- In0.8125Ga0.1875As0.6875P0.3125/In0.3125Al0.6875As0.9375P0.0625 heterojunction, (001) orientation, at the in-plane lattice constant of GaAs: ML-HSE06+SOC (remark: this method failed a lab check) CBM of In0.3125Al0.6875As0.9375P0.0625 relative to In0.8125Ga0.1875As0.6875P0.3125 0.66 eV
- AuMn3O in Imma, No. 74, (1 1 0) facet: ML-r2SCAN+rVV10 E_vac − EF 4.11 eV